ML-r²SCAN+rVV10 with HSE06 band edges gives the interface between V(110) and olivine-structured BeAl2O4(101) a barrier height ΦBn of 3.84 eV.
an ML model of a dielectric-dependent hybrid + SOC gives LaGaO3/CaSnO3 on SrTiO3(001) (remark: this method failed a lab check) a barrier height for electrons going from LaGaO3 to CaSnO3 of -1.30 eV.
ML-r²SCAN+rVV10 with HSE06 band edges predicts that a film of Fm-3m SrF2(111) on C2/c Y2MoO6(100), fit 2 has a barrier height for holes going from SrF2 to Y2MoO6 of -3.17 eV.
ML-r²SCAN+rVV10 gives Pnma NiSi(001) on P2_1/c As2S3(010) (remark: this method failed a lab check) a work of interfacial separation of 1.00 J m-2.
ML-r²SCAN+U gives NaPa4FeNi3O14 (#2) a shear modulus G of 61 GPa.
an ML model of the study of adsorption in HSE06 (starting from r²SCAN's structures) gives a (001)-oriented Ni3IrSb8 surface (#10) a CO adsorption energy (HSE06) of -0.97 eV.
ML-r2SCAN predicts that Rb2Hf(ClO3)6 (#148) (at a temperature of 300 K) has an isotopically pure κph of 0.71 W/(m·K).
ML-r2SCAN predicts that BaHo26Ir27 (#221) has a ΔEf of -0.92 eV atom⁻¹.